Machine-learning estimates, not calculations

BaS (100) [Fm-3m] covered by MoN (10-10) [P63mc] was studied in ML-predicted r²SCAN+rVV10 (remark: this method failed a lab check: work of separation), where its work of separation (WoS) equals 0.91 J m⁻².

Within ML-predicted r²SCAN+rVV10, P63/mmc Zn(0001) on P63mc BeO(11-20) (remark: this method failed a lab check: work of separation) is found to have a work of separation (WoS) of 0.39 J m⁻².

SrZrO3 (100) [Pm-3m] covered by CaBr2 (100) [Pnnm] was studied in ML-predicted r²SCAN+rVV10, where its work of separation (WoS) equals 0.31 J m⁻².

Within ML-predicted r²SCAN+rVV10, P6/mmm TaB2(10-11) on Cmcm FeAl6(100) is found to have a work of separation (WoS) of 2.44 J m⁻².

Within ML-predicted r²SCAN+rVV10, P63/m Nb3Se4(10-10) on P3121 GeO2(01-11) (remark: this method failed a lab check: work of separation) is found to have a work of separation (WoS) of 1.85 J m⁻².

Pm-3m TmAu(110) on P63mc PbI2(0001) was studied in ML-predicted r²SCAN+rVV10 (remark: this method failed a lab check: work of separation), where its work of separation (WoS) equals 0.73 J m⁻².

Within ML-predicted r²SCAN+rVV10, Os(0001) on BaF2(111) (fluorite structure) (remark: this method failed a lab check: a work of adhesion's change between two substrates) is found to have an interfacial cleavage energy of 0.67 J m⁻².

Within ML-predicted r²SCAN+rVV10, PbCl2 (101) [Pnma] covered by InPS4 (100) [I-4] is found to have a work of separation (WoS) of 0.39 J m⁻².